Estimates for ideal, clean interfaces

## Ag(001) bonded to Nb₂C(01−12)
ML-predicted r2SCAN+rVV10 results
remark: this method has passed no lab check, and failed one on pairs that react
work of separation: 2.34 J/m²

## YNi₂(111)/GaP(111)B junction
ML-predicted r2SCAN+rVV10 results
remark: this method failed a lab check: work of separation
work of separation: 3.42 J/m²

## P-3m1 ZrTe2(0001) on I4/mcm Ta5Si3(110)
ML-predicted r2SCAN+rVV10 results
work of separation: 1.76 J/m²

## P-4m2 AlInP2(001) [zincblende (100)] on Fd-3m MgAl2O4(100)
ML-predicted r2SCAN+rVV10 results
work of separation: 1.57 J/m²

## Ba₃SiO₅(001)/SrO(100) junction
ML-predicted r2SCAN+rVV10 results
work of separation: 0.66 J/m²

## ScAlN₂(010) [wurtzite (10-10)]/HfGeO₄(001) junction
ML-predicted r2SCAN+rVV10 results
work of separation: 1.79 J/m²

## P4132 Mo3Al2C(110) on R-3c AlF3(10-14)
ML-predicted r2SCAN+rVV10 results
remark: this method failed a lab check: work of separation
work of separation: 1.07 J/m²

## TiSi₂(010) [Cmcm]/ScB₂(11-20) junction
ML-predicted r2SCAN+rVV10 results
work of separation: 3.35 J/m²